Estimates for ideal, clean interfaces

| compound | functional | remark | result |
|---|---|---|---|
| Ni(100) (Fm-3m) covered by Pr(0001) (P63/mmc) | estimated r²SCAN+rVV10 | - | interface separation energy 3.4 J/m² |
| Pnma PdSi(011) on P63/mmc Ru2B3(10-12) | estimated r²SCAN+rVV10 | - | interface separation energy 3.25 J/m² |
| Im-3m Fe(110) on I4/mmm SrO2(001) | estimated r²SCAN+rVV10 | this method failed a lab check: work of separation | interface separation energy 4.12 J/m² |
| W2C(010) (Pbcn) covered by Ti3AlC2(0001) (P63/mmc) | estimated r²SCAN+rVV10 | - | interface separation energy 4.97 J/m² |
| Cu3TaS4(110) (P-43m) covered by C(110) (Fd-3m) | estimated r²SCAN+rVV10 | - | interface separation energy 1.03 J/m² |
| V2O5(001) (P21/m) covered by BP(111)B (F-43m) | estimated r²SCAN+rVV10 | - | interface separation energy 1.43 J/m² |
| V2C(010) (Pbcn) covered by Ag(110) (Fm-3m) | estimated r²SCAN+rVV10 | - | interface separation energy 2.52 J/m² |
| Bi12SiO20(100) (I23) covered by TiSi2(010) (Cmcm) | estimated r²SCAN+rVV10 | this method failed a lab check: work of separation | interface separation energy 2.1 J/m² |
| Ba2ZnO3(001) (C2/c) covered by Sr2Nb5O9(001) (P4/mmm) | estimated r²SCAN+rVV10 | this method failed a lab check: work of separation | interface separation energy 1.41 J/m² |
| Sr(0001) (P63/mmc) covered by Nb(110) (Im-3m) | estimated r²SCAN+rVV10 | - | interface separation energy 1.79 J/m² |
| AgScO2(0001) (R-3m) covered by Pt(111) (Fm-3m) | estimated r²SCAN+rVV10 | this method failed a lab check: work of separation | interface separation energy 1.91 J/m² |
| Pm-3m HfIr3(100) on Fm-3m NdSb(100) | estimated r²SCAN+rVV10 | - | interface separation energy 3.25 J/m² |
| HfSe3(10-1) (P21/m) covered by MgBr2(0001) (P-3m1) | estimated r²SCAN+rVV10 | - | interface separation energy 0.23 J/m² |
| tetragonal zirconia-type HfO2(101)–Pb(111) interface | estimated r²SCAN+rVV10 | this method failed a lab check: a work of adhesion's change between two substrates | work of interfacial separation per unit area 0.47 J/m² |
| MgV2O6(001) (C2/m) covered by Ni2B(101) (I4/mcm) | estimated r²SCAN+rVV10 | this method failed a lab check: work of separation | interface separation energy 1.4 J/m² |
| SrGa2Te4(110) (Cccm) covered by CuInSe2(101) (I-42d) | estimated r²SCAN+rVV10 | - | interface separation energy 0.5 J/m² |
| Hf(0001) (P63/mmc) covered by YSi(001) (Cmcm) | estimated r²SCAN+rVV10 | - | interface separation energy 2.81 J/m² |
| Co2Si(101) (Pnma) covered by NbN(100) (Fm-3m) | estimated r²SCAN+rVV10 | - | interface separation energy 3.27 J/m² |
| ZnCr2O4(100) (Fd-3m) covered by SrMg(100) (Pm-3m) | estimated r²SCAN+rVV10 | this method failed a lab check: work of separation | interface separation energy 3.6 J/m² |
| Na2HgO2(001) (I4/mmm) covered by Ir2P(110) (Fm-3m) | estimated r²SCAN+rVV10 | this method failed a lab check: work of separation | interface separation energy 0.48 J/m² |
| SrTiN2(001) (P4/nmm) covered by ThO2(110) (Fm-3m) | estimated r²SCAN+rVV10 | - | interface separation energy 1.43 J/m² |
| Pt2Si(101) (I4/mmm) covered by Pt3Ge2(100) (Pnma) | estimated r²SCAN+rVV10 | - | interface separation energy 2.87 J/m² |
| Ti-terminated PbTiO3(100)–Al3Sc(111) interface | estimated r²SCAN+rVV10 | this method failed a lab check: a work of adhesion's change between two substrates | work of interfacial separation per unit area 1.51 J/m² |
| Ni(100) (Fm-3m) covered by Mo2C(111) (Pbcn) | estimated r²SCAN+rVV10 | - | interface separation energy 4.31 J/m² |
| Pnma IrSi(101) on Fm-3m HfN(100) | estimated r²SCAN+rVV10 | - | interface separation energy 2.79 J/m² |
| YSi(010) (Cmcm) covered by MoP(10-11) (P-6m2) | estimated r²SCAN+rVV10 | - | interface separation energy 3.08 J/m² |
| VSi2(11−21)–Ni(001) interface | estimated r²SCAN+rVV10 | this method has passed no lab check, and failed one on pairs that react | work of interfacial separation per unit area 4.55 J/m² |
| Fm-3m PaN(100) on Pnma NiSi(111) | estimated r²SCAN+rVV10 | - | interface separation energy 3.04 J/m² |
| Mo(110) (Im-3m) covered by MoP(10-11) (P-6m2) | estimated r²SCAN+rVV10 | - | interface separation energy 4.67 J/m² |
| CaCl2(100) (Pnnm) covered by MoP(10-11) (P-6m2) | estimated r²SCAN+rVV10 | this method failed a lab check: work of separation | interface separation energy 0.8 J/m² |
| MgBr2(0001) (P-3m1) covered by CaGa2As2(10-14) (R-3m) | estimated r²SCAN+rVV10 | - | interface separation energy 0.23 J/m² |
| Ta5N6(10-10) (P63/mcm) covered by Cu(100) (Fm-3m) | estimated r²SCAN+rVV10 | - | interface separation energy 3.6 J/m² |